These notes report only estimates from a machine-learned model of what the named methods would give, not calculations or measurements. Some random noise has been added.

The estimated HSE06 hybrid DFT functional places the binding energy (positive if they attract) (between neutral defects) for Ba on B's site next to interstitial Ta in h-BN (P63/mmc) at 5.9 eV.
For the complex formed by a C atom occupying a P lattice site and a H atom occupying a P lattice site (C_P–H_P) in ZB indium monophosphide, we find the estimated HSE06 hybrid DFT binding energy for neutral pair from neutral constituents (positive means attraction) to be 0.7 eV.
With the estimated r2SCAN meta-GGA functional, the interface segregation energy for the Fe_i defect placed at the CaPb₃ (relaxed from COD 5910096)-on-silicon(001) interface (remark: an idealized interface) works out to -1.8 eV.
In the estimated r2SCAN meta-GGA description of hafnium oxide (1̄11) (baddeleyite structure) coated with tantalum(110), with 8.0e14 atoms/cm² of B at the boundary (remark: not checked against measurements), the interfacial work of separation is about 1.2 J/m2.
Method: estimated r2SCAN meta-GGA; property: interfacial dopant segregation energy; structure: the Sn_Si substitutional defect where Y₀.₈Al₀.₂O₁.₅ meets silicon(001) (remark: an idealized interface; a learned potential made the glass); value: -0.10 eV.
Going by estimated HSE06 hybrid DFT, the E_bind (neutral pair from neutral constituents, positive means attraction) for Pd on Si's site next to interstitial H in zinc-blende SiGe (F-43m, an ordered alloy) should be 2.2 eV.
Using estimated HSE06 hybrid DFT, we find that the binding energy (positive if they attract) (between neutral defects) for the Cd_Ge-Co_Ge complex in germanium is 0.2 eV.
For Ga-ended Ti₂GaC(0001) (211 MAX structure) coated with platinum(111), with 14.1 atoms/nm² of P at the boundary (remark: this method has passed no lab check, and failed one on pairs that react), the separation energy per unit area (after relaxation, impurity kept on the side that minimizes the energy) expected from estimated r2SCAN+rVV10 is 1.3 J/m2.
For a single N interstitial at the interface of germanium(110) with an overlayer of niobium digermanide (remark: an idealized interface), the interfacial segregation energy at the estimated r2SCAN meta-GGA level of theory is -1.8 eV.
Checked the estimated r2SCAN+rVV10 work of separation (relaxed separated slabs minus the joined interface, per unit area, with the impurity on its preferred side) for ruthenium(0001)/hafnium oxide (001) (baddeleyite structure) with 0.85 ML of Cl between film and substrate (remark: this method failed a lab check: a work of adhesion's change between two substrates) and got about 0.67 J/m2.
Going by estimated HSE06 hybrid DFT, the binding energy (energy released when two neutral defects form a neutral pair) for the first-neighbour pair formed by an added Cu atom on top of the layer and a single N atom replacing S in single-layer tungsten disulfide should be about 2.9 eV.
